Estimated by a model fitted to DFT

film of cubic ScSb(100) on tetragonal TiAl(101)
functional: surrogate r2SCAN+rVV10
work per unit area to separate the interface into two free surfaces: 2.03 J/m^2

film of cubic FeNi$_3$(111) on SiO$_2$(101) (P4$_1$2$_1$2)
functional: surrogate r2SCAN+rVV10
remark: this method failed a lab check: work of separation
work per unit area to separate the interface into two free surfaces: 2.01 J/m^2

Fm-3m VH2(110) on P63/mmc Ti(10-11)
functional: surrogate r2SCAN+rVV10
work per unit area to separate the interface into two free surfaces: 3.87 J/m^2

film of face-centered cubic Rh(100) on hexagonal SrCuAs(0001)
functional: surrogate r2SCAN+rVV10
remark: this method failed a lab check: work of separation
work per unit area to separate the interface into two free surfaces: 1.49 J/m^2

Ta(110)–monoclinic tungsten trioxide-type WO$_3$($\bar{1}$01) interface
functional: surrogate r2SCAN+rVV10
remark: this method failed a lab check: a work of adhesion's change between two substrates
reversible work per unit area to separate the interface into two free surfaces: 1.9 J/m^2

film of CsCl-type TiRe(110) on cubic Ti$_2$C(100)
functional: surrogate r2SCAN+rVV10
work per unit area to separate the interface into two free surfaces: 4.28 J/m^2

film of CsCl-type TiTc(100) on anti-ThCr2Si2-type La$_2$BiO$_2$(103)
functional: surrogate r2SCAN+rVV10
work per unit area to separate the interface into two free surfaces: 2.09 J/m^2

film of orthorhombic CaTi$_2$O$_4$(010) on orthorhombic Zr$_3$AlN(001)
functional: surrogate r2SCAN+rVV10
work per unit area to separate the interface into two free surfaces: 3.05 J/m^2

I4/mmm WSi2(001) on Pm-3m KMgF3(100)
functional: surrogate r2SCAN+rVV10
remark: this method failed a lab check: work of separation
work per unit area to separate the interface into two free surfaces: 0.51 J/m^2

Cmcm BaPd(010) on P4/mmm Sr2Nb5O9(001)
functional: surrogate r2SCAN+rVV10
work per unit area to separate the interface into two free surfaces: 0.91 J/m^2

film of cubic HfRu(110) on α-Ti$_3$SiC$_2$(10$\bar{1}$2)
functional: surrogate r2SCAN+rVV10
work per unit area to separate the interface into two free surfaces: 4.01 J/m^2

film of cubic perovskite KMgH$_3$(110) on tetragonal ZnSiAs$_2$(110)
functional: surrogate r2SCAN+rVV10
work per unit area to separate the interface into two free surfaces: 1.21 J/m^2

P21/c NdS2(100) on F-43m AlSb(100)
functional: surrogate r2SCAN+rVV10
work per unit area to separate the interface into two free surfaces: 0.68 J/m^2

P63/mmc Zr2InN(10-10) on Fm-3m Th(111)
functional: surrogate r2SCAN+rVV10
work per unit area to separate the interface into two free surfaces: 1.71 J/m^2

film of trigonal Ni$_2$In$_3$(10$\bar{1}$0) on β-Co(100)
functional: surrogate r2SCAN+rVV10
work per unit area to separate the interface into two free surfaces: 2.88 J/m^2

film of orthorhombic Sr$_2$Ta$_2$O$_7$(010) on tetragonal AlInP$_2$(112) [zincblende (110)]
functional: surrogate r2SCAN+rVV10
work per unit area to separate the interface into two free surfaces: 1.09 J/m^2

film of 3C-Ag(111) on orthorhombic WP$_2$(111)
functional: surrogate r2SCAN+rVV10
work per unit area to separate the interface into two free surfaces: 1.77 J/m^2

film of orthorhombic Zr$_3$AlN(001) on antifluorite Ir$_2$P(111)
functional: surrogate r2SCAN+rVV10
work per unit area to separate the interface into two free surfaces: 4.15 J/m^2

Fm-3m NaI(100) on P63/mmc BN(0001)
functional: surrogate r2SCAN+rVV10
work per unit area to separate the interface into two free surfaces: 0.24 J/m^2

film of cubic C(100) on hexagonal ZnO(10$\bar{1}$0)
functional: surrogate r2SCAN+rVV10
work per unit area to separate the interface into two free surfaces: 2.67 J/m^2

Pbcn W2C(010) on P63/mmc Nb2GaC(0001)
functional: surrogate r2SCAN+rVV10
work per unit area to separate the interface into two free surfaces: 5.37 J/m^2

film of hexagonal MoN(10$\bar{1}$1) on tetragonal TaRu(111)
functional: surrogate r2SCAN+rVV10
work per unit area to separate the interface into two free surfaces: 4.05 J/m^2

Im-3m Fe(110) on P-62m CaAgP(0001)
functional: surrogate r2SCAN+rVV10
remark: this method failed a lab check: work of separation
work per unit area to separate the interface into two free surfaces: 1.34 J/m^2

film of orthorhombic CaSO$_4$(010) on cubic BeS(100)
functional: surrogate r2SCAN+rVV10
work per unit area to separate the interface into two free surfaces: 0.71 J/m^2